Estimated by a model fitted to DFT

compound & symmetry & case & functional & result \\
\hline
theta-Al2O3 & - & Mo_Al–Y_Al complex & surrogate DFT-HSE06 & binding energy (positive if they attract) (Fermi level at mid-gap) 0.1 eV \\
AlAs & - & Be_Al–Li_Al complex & surrogate DFT-HSE06 & binding energy (positive if they attract) (Fermi level at mid-gap) -0.54 eV \\
β-Si3N4 & P63/m & Be on Si's site next to Be on Si's site & estimated DFT-HSE06 & binding energy (positive if they attract) (Be_Si(-2) + Be_Si(-1) → Be_Si–Be_Si(-3)) -0.64 eV \\
zinc-blende ZnS & - & C_S–Na_Zn complex & estimated DFT-HSE06 & binding energy (positive if they attract) (C_S(-2) + Na_Zn(-1) → C_S–Na_Zn(-3)) -1.11 eV \\